Estimated by a model fitted to DFT

surrogate r2SCAN predicts that migration of the I_C–V_C pair in diamond-cubic carbon (q=0) has a migration barrier of 9.49 eV.
ML-HSE06 gives interstitial molybdenum diffusion in wurtzite aluminum nitride (q=0) a migration barrier of 2.25 eV.
ML-r2SCAN predicts that interstitial vanadium diffusion in bulk 2H-tungsten disulfide (q=+2) has a migration barrier of 1.45 eV.
ML-r2SCAN predicts that interstitial rhenium diffusion in rutile tin dioxide (q=+5) has a migration barrier of 1.61 eV.
ML-r2SCAN gives Cl migration by the interstitial mechanism in MgO [Fm-3m] (rock-salt, charge -1) a migration barrier of 1.59 eV.
surrogate r2SCAN gives interstitial bismuth diffusion in α-quartz germanium dioxide (q=+1) a migration barrier of 0.76 eV.
ML-estimated r2SCAN gives Mg migration by the vacancy mechanism in SiC [P63mc] (4H, on Si's site, paired with a vacancy of Si, charge +2) a migration barrier of 4.78 eV.
estimated r2SCAN gives migration of the Ga_Zr–V_Zr pair in tetragonal zirconia (q=-5) a migration barrier of 2.59 eV.
ML-predicted HSE06 gives interstitial hafnium diffusion in zinc-blende ZnSe (q=+4) a migration barrier of 1.71 eV.
surrogate r2SCAN predicts that Sn migration by the vacancy mechanism in TiSi2 [Fddd] (C54, on Si's site, paired with a vacancy of Si) has a migration barrier of 1.1 eV.
ML-r2SCAN gives migration of the C_O–V_O pair in bixbyite scandium oxide (q=+2) a migration barrier of 1.86 eV.
ML-predicted r2SCAN gives interstitial palladium diffusion in zinc-blende gallium antimonide (q=0) a migration barrier of 0.28 eV.
ML-predicted HSE06 gives migration of the W_Zn–V_Zn pair in zinc-blende ZnTe (q=+2) a migration barrier of 1.9 eV.
ML-estimated r2SCAN gives migration of the Br_O–V_O pair in bixbyite indium oxide (q=+3) a migration barrier of 2.16 eV.
ML-HSE06 gives interstitial iron diffusion in cuprite cuprous oxide (q=+1) a migration barrier of 0.45 eV.
ML-predicted r2SCAN gives migration of the Cr_N–V_N pair in rock-salt titanium nitride a migration barrier of 3.84 eV.